Formula & Symmetry & Theory & G-modulus [GPa] \\
\hline
Sb$_4$O$_4$AtF$_3$ & Pc & ML-r2SCAN+rVV10 & 13.1 \\
AgRh$_3$Te$_8$ & R-3 & ML-r2SCAN+rVV10 & 41.6 \\